Compound, Space group, Theory, Phonon free energy Fph(600 K) [meV per atom]
TlAs3O8, "P2_1/m, No. 11", ML-r2SCAN, -52
cubic hafnium molybdate, "P2_13, No. 198", ML-r2SCAN, -61
Sr2LiAlGe2Se8, I-4, ML-r2SCAN, -181
ZrCd3, "Pm-3m, No. 221", ML-r2SCAN, -218
BiAsO3, "R3m, No. 160", ML-r2SCAN, -97
Cu4AlSi2Te7, C2, ML-r2SCAN, -182
In4As2O9, "P-3c1, No. 165", ML-r2SCAN+U, -68
Al3O3(NbO4), "R3m, No. 160", ML-r2SCAN, -2
GaTiF6, "P-1, No. 2", ML-r2SCAN+U, -73
Sr7Mg2N6, "P3m1, No. 156", ML-r2SCAN, -114
NdScNb2O8, "I-4m2, No. 119", ML-r2SCAN, -58
FeIr3, "Pm-3m, No. 221", ML-r2SCAN, -172
Fr3Tm3Si7S18, "P-1, No. 2", ML-r2SCAN+rVV10, -126
C6H6CuN5, "Pmmn, No. 59", ML-r2SCAN+rVV10, 77
Cd7CuSe8, "Pnna, No. 52", ML-r2SCAN, -222
Fe8O9(OH)6, "C2, No. 5", ML-r2SCAN+U, 32
antiperovskite Ni3ZnC, -, ML-r2SCAN, -118
potassium hydrogen cyanamide, "P2_12_12_1, No. 19", ML-r2SCAN+rVV10, 15
RbHg2Br5, "I4/m, No. 87", ML-r2SCAN+rVV10, -293
NiAlF5, "P2_1/c, No. 14", ML-r2SCAN, -48
Be2Ca2BiAsO, "I4mm, No. 107", ML-r2SCAN+rVV10, -98
ThBiTePbO, P1, ML-r2SCAN, -226
BeGeN2, "Pna2_1, No. 33", ML-r2SCAN, 36
Na2H6C3N10, P212121, ML-r2SCAN+rVV10, 92
NbGa, P213, ML-r2SCAN, -143
Ca2ScTlF10, Cm, ML-r2SCAN, -97
NiGaScO4, "Imm2, No. 44", ML-r2SCAN+U, -31
strontium metaantimonate, "P6_3/mcm, No. 193", ML-r2SCAN, -42
MgGa2TiO6, "C2/c, No. 15", ML-r2SCAN+U, -27
Cs4Zn2FeIrO12, R-3, ML-r2SCAN, -98
Hg4Se3S, "R3m, No. 160", ML-r2SCAN, -264
Mn2NiSbTe4, "P-1, No. 2", ML-r2SCAN+rVV10, -215